A machine-learned model estimated all of the following values to approximate the stated functional; they are not calculations or measurements. Some random noise has been added.

Within the surrogate HSE06 approximation, the binding energy (separated minus paired, all defects neutral) for hexagonal La2O3 with substitutional H on the O site sitting right next to S at an interstitial site takes the value about 2.6 eV.
[surrogate r2SCAN] The best-site segregation energy (interface minus semiconductor interior) for a substitutional Bi atom where Rh meets Ge(110) (remark: an idealized interface) is -1.9 eV.
Next is a layer of Ru(0001) on a substrate of MoN(10-10) (δ-MoN structure) with N at a coverage of 1/4 ML sandwiched between them (remark: not checked against measurements), where surrogate r2SCAN puts the work of separation (relaxed, with the impurity staying on whichever surface gives the lower energy) at 1.3 J/m².
System: the VIr3/Si(111) heterointerface hosting one Ti atom in an interstitial position (remark: an idealized interface); functional: surrogate r2SCAN; interface segregation energy: -2.5 eV.
As for SiGe (F-43m) containing substitutional Zn on the Si site and a single Pt atom replacing Si as nearest neighbours, the binding energy (separated minus paired, all defects neutral) with surrogate HSE06 comes out at about 0.84 eV.
This section concerns the defect in silicon made by adding one N atom in an interstitial position to a monovacancy with three Mg substituted in its first shell (remark: all defects neutral), whose stepwise interstitial binding energy in surrogate HSE06 is about 4.0 eV.
If you need the segregation energy per atom (most stable interface position minus a position inside the semiconductor) for an extra Cr atom between lattice sites sitting between the Hf5Si3 film and the Ge(111) surface (remark: an idealized interface), surrogate r2SCAN gives about -3.1 eV.
When an interface holding 0.18 ML of O between Au(001) and Ru-ended RuSi(111) (caesium chloride structure) (remark: not checked against measurements) is treated with surrogate r2SCAN, the impurity-modified work of separation is 1.7 J/m².
With exchange and correlation described by surrogate r2SCAN, the segregation energy (energy change on moving the dopant from inside the semiconductor to its most stable interface site) for N substituting for Si at the interface that Si(111) forms with W5Si3 (remark: an idealized interface) is about -2.3 eV.
